TiN(001) on monazite-structured LaPO4(001)
functional: ML-r2SCAN+rVV10 with HSE06 band edges
electron barrier: 2.1 eV

Zn(0001) on HfO2(−111) (baddeleyite structure)
functional: ML-r2SCAN+rVV10 with HSE06 band edges
electron barrier: 1.6 eV

CuAu(101) on olivine-structured BeAl2O4(101)
functional: ML-r2SCAN+rVV10 with HSE06 band edges
electron barrier: 5.0 eV

Pd(001) on monoclinic tungsten trioxide-structured WO3(010)
functional: ML-r2SCAN+rVV10 with HSE06 band edges
electron barrier: 0.1 eV

TiN(001) on HfO2(−111) (baddeleyite type)
functional: ML-r2SCAN+rVV10 with HSE06 band edges
electron barrier: 1.3 eV

NiAl(110) on calcite-structured CaCO3(10−14)
functional: ML-r2SCAN+rVV10 with HSE06 band edges
electron barrier: 3.4 eV

Pb(111) on TiO2(110) (rutile structure)
functional: ML-r2SCAN+rVV10 with HSE06 band edges
electron barrier: 0.5 eV

Cu(111) on K-terminated cubic perovskite-structured KMgF3(001)
functional: ML-r2SCAN+rVV10 with HSE06 band edges
electron barrier: 5.8 eV